Estimated by a model fitted to DFT

{"compound": "P63/mmc Pr(0001) on P63/mmc Os(10-11)", "method": "ML-estimated r2SCAN+rVV10", "separation work [J m⁻²]": 4.05}
{"compound": "Pm-3m CoAl(110) on P63/mmc Hf2S(0001)", "method": "ML-estimated r2SCAN+rVV10", "separation work [J m⁻²]": 4.17}